# Output of a DFT surrogate (not calculations)

| formula | space group | system | functional | remark | result |
|---|---|---|---|---|---|
| intermetallic Ir3Mo2Tc3 | Pmmm | - | ML-r²SCAN | - | electron-phonon resistivity at 300 K 15 μΩ-cm |
| a-SnO2-Ga2O3-ZrO2 (molar ratio 50.6:23.5:25.9) | - | - | ML-r2SCAN+rVV10 | a learned potential made the glass | ρ 5.9 g/cm^3 |
| In5Li4H6Cl5O30 | P21/c | - | ML-r2SCAN+rVV10 | - | modulus of rigidity 27 GPa |
| Li10Cs5Br3Cl12 | I4/mmm | - | ML-r2SCAN+rVV10 | - | hole mass 2.6 m_0 |
| ordered In1.5Al0.5O3 | R-3 | Cu dopant on an Al site (Cu_Al), in the growth limit that most favours this defect | ML-r2SCAN with HSE06 band edges | further charges may be stable | defect formation energy E^f for a mid-gap Fermi level 1.2 eV |
| yttrium molybdenum oxide Y2MoO6 | I41/acd | Sr dopant on an Y site (Sr_Y), in the growth limit that most favours this defect | ML-r2SCAN with HSE06 band edges | further charges may be stable | defect formation energy E^f for a mid-gap Fermi level 1.0 eV |
| BaAsSe3 | P21/c | Sb dopant on a Se site (Sb_Se) | ML-r2SCAN+rVV10 with HSE06 band edges | further charges may be stable | (0/−) charge transition level above the VBM 1.2 eV |
| YbTa3Ga6CoO12 | Pm-3m | - | ML-PBEsol | - | electron-phonon resistivity at 300 K 55 μΩ-cm |
| a-B2O3-SiO2-CaO (molar ratio 31.6:40.8:27.6) | - | - | ML-r2SCAN+rVV10 | a learned potential made the glass | ρ 2.4 g/cm^3 |
| ordered Ta2Zn0.5Cd0.5O6 | P-4 | - | ML-r2SCAN+U | - | modulus of rigidity 79 GPa |
| Ho3CBi | Pm-3m | (111) surface plane | ML-r²SCAN | - | work function Φ 3.7 eV |
| CuKCsPO4 | P21/c | - | ML-HSE06 | - | predicted band gap Eg 4.4 eV |
| Ac2PaPuN6 | P21/c | - | ML-r²SCAN | - | electron effective mass m* 8 m_0 |
| PbSnO3/BaxSr1−xTiO3 (x = 0.5) heterojunction, (001) orientation, at the in-plane lattice constant of PbSn0.75Ti0.25O3 | - | - | an ML model of a dielectric-dependent hybrid + spin-orbit coupling | this method failed a lab check | band offset VBM(PbSnO3) − VBM(Ba0.5Sr0.5TiO3) 0.2 eV |
| francium sulfide Fr2S3 | Cmc21 | (100) surface plane | ML-r2SCAN+rVV10 | - | ionization potential 3.8 eV |
| β-In0.5Ga1.5O3/β-Al0.75Ga1.25O3 on β-In0.25Ga1.75O3(−201) | - | - | an ML model of a dielectric-dependent hybrid + spin-orbit coupling | this method failed a lab check | band offset VBM(β-In0.5Ga1.5O3) − VBM(β-Al0.75Ga1.25O3) 0.3 eV |